These calculated values have been blurred a little, so none is exact

The Li interstitial as a nearest neighbour of In occupying one Ga site in wurtzite GaN [P63mc] was studied in approximate HSE06, where its binding energy of the complex formed via In_Ga(0) + Li_i(+1) → In_Ga–Li_i(+1) equals -0.57 eV.

Within approximate HSE06, the O_N-V_N complex in β-Si3N4 [P63/m] is found to have a defect-pair binding energy for O_N(+1) + v_N(-1) → O_N–v_N(0) of 1.34 eV.

Within approximate HSE06, a nearest-neighbor pair of La at a Hf site and an Al atom occupying a Hf site in ferroelectric orthorhombic HfO2 is found to have a complex binding energy for total charge -2 of 0.39 eV.

The Ga_Al-Ge_Al pair in α-Al2O3 was studied in approximate HSE06, where its fixed-charge binding energy (q = +1) equals -0.13 eV.

The H_i-H_i complex in anatase (TiO2) was studied in approximate HSE06, where its binding energy associated with H_i(+1) + H_i(+1) → H_i–H_i(+2) equals -0.16 eV.

The nearest-neighbour configuration of the N-on-O substitution and a single Ga atom replacing Hf in HfZrO4 [Pc] (an ordered alloy) was studied in approximate HSE06 (remark: Ga_Hf–N_O(+6) may not be converged; the host may rearrange around Ga_Hf(+1); the host may rearrange around N_O(+5); N_O(+5) may not be converged), where its binding energy (positive if they attract) (Ga_Hf(+1) + N_O(+5) → Ga_Hf–N_O(+6)) equals 2.51 eV.

Within approximate HSE06, N replacing an O atom beside Mg in place of one Si atom in α-quartz SiO2 (remark: Mg_Si–N_O can rearrange into a lower defect) is found to have a binding energy of the -1 complex of 1.35 eV.

A nearest-neighbor pair of silicon at an indium site and phosphorus at an indium site in zinc-blende InP was studied in approximate HSE06, where its binding energy for P_In(+1) + Si_In(+1) → P_In–Si_In(+2) equals 0.39 eV.

Within approximate HSE06, the nearest-neighbour configuration of Te occupying one Sb site and the Te_Sb substitutional defect in zinc-blende GaSb is found to have a binding energy with the Fermi level at the conduction band's bottom of -0.28 eV.

The Al_Si-Si_i complex in Si-I was studied in approximate HSE06 (remark: Al_Si–Si_i(+1) has rearranged away from the named sites), where its E_B (neutral) equals 2.14 eV.

The V_Si-V_Si pair in 4H-SiC was studied in approximate HSE06 (remark: v_Si–v_Si(0) can rearrange into a lower defect; v_Si can rearrange into a lower defect), where its binding energy with the Fermi level at mid-gap equals -0.13 eV.

Within approximate HSE06, a complex of Ge at an Y site and a vacant O site in bixbyite Y2O3 (remark: some electrons of Ge_Y(-2) may be the host's own) is found to have a binding energy (positive if they attract) (Ge_Y(-2) + v_O(0) → Ge_Y–v_O(-2)) of 1.88 eV.

Within approximate HSE06, N substituting for O directly beside Al on the Ge sublattice in rutile GeO2 [P42/mnm] (remark: Al_Ge–N_O(+4) may not be converged; N_O(+5) can rearrange into a lower defect; N_O(+5) may not be converged; the host may rearrange around N_O(+5)) is found to have a binding energy at E_F = the valence band's top of 3.19 eV.

A Zr atom occupying a Sc site beside Mg replacing a Sc atom in cubic Sc2O3 [Ia-3] was studied in approximate HSE06, where its binding energy (positive if they attract) (Mg_Sc(0) + Zr_Sc(+1) → Mg_Sc–Zr_Sc(+1)) equals 0.49 eV.

The nearest-neighbour configuration of one O atom in an interstitial position and an interstitial O atom in SiGe, ordered as zinc blende (the real alloy is random) was studied in approximate HSE06, where its neutral binding energy equals 0.84 eV.

Within approximate HSE06, a complex of a Cl_O substitution and Cl on the O site in wurtzite ZnO [P63mc] is found to have a binding energy with pair and constituents neutral of -0.5 eV.

Within approximate HSE06, the nearest-neighbour pair of the Li_i defect and S occupying one O site in β-Ga2O3 [C2/m] is found to have a Fermi-level-dependent binding energy at mid-gap of -0.24 eV.

Within approximate HSE06, the Ti_Al-Y_Al complex in wurtzite AlN [P63mc] is found to have a binding energy (positive if they attract) (Fermi level at the valence band's top) of -0.13 eV.

The 1NN complex of a vacant As site with Ga substituting for As in zinc-blende GaAs [F-43m] was studied in approximate HSE06 (remark: Ga_As–v_As can rearrange into a lower defect; v_As can rearrange into a lower defect), where its complex binding energy, Ga_As(+1) + v_As(+1) → Ga_As–v_As(+2) equals 0.59 eV.

Within approximate HSE06, Al replacing a C atom paired with N replacing a C atom in diamond is found to have a binding energy when E_F lies at mid-gap of 3.51 eV.

Within approximate HSE06, a nearest-neighbor pair of a H interstitial and a vacancy on the Sn site in rutile SnO2 [P42/mnm] (remark: v_Sn–H_i can rearrange into a lower defect; v_Sn(-4) may not be converged; v_Sn can rearrange into a lower defect) is found to have a binding energy with the Fermi level at the conduction band's bottom of 3.56 eV.

N on O's site next to Si on In's site in bixbyite In2O3 was studied in approximate HSE06 (remark: N_O–Si_In(+5) has rearranged away from the named sites; N_O–Si_In(+5) may not be converged; the host may rearrange around N_O–Si_In(+5)), where its energy released by the reaction N_O(+4) + Si_In(+1) → N_O–Si_In(+5) equals 0.39 eV.

Within approximate HSE06, sodium replacing a tin atom paired with an extra, interstitial hydrogen atom in α-SnO is found to have a pair binding energy for a Fermi level at the conduction band's bottom of 0.56 eV.

The In-on-Ge substitution as a nearest neighbour of a single Ge vacancy in diamond-cubic Ge [Fd-3m] was studied in approximate HSE06, where its complex binding energy for total charge -3 equals 0.88 eV.

Within approximate HSE06, the N_O-H_i complex in HfSiO4 [I41/amd] is found to have a pair binding energy at total charge 0 of 2.2 eV.

Within approximate HSE06, a single Na atom replacing Ca directly beside an interstitial H atom in fluorite CaF2 is found to have a binding energy of the pair in charge state +1 of 0.73 eV.

The nearest-neighbour configuration of Nb substituting for W and one H atom in an interstitial position in 2H-WS2 was studied in approximate HSE06, where its association energy for Nb_W(-1) + H_i(+1) → Nb_W–H_i(0) equals 1.5 eV.

Within approximate HSE06, the N_O-V_O pair in rock-salt MgO is found to have a charge-conserving binding energy for N_O(-1) + v_O(+1) → N_O–v_O(0) of 0.51 eV.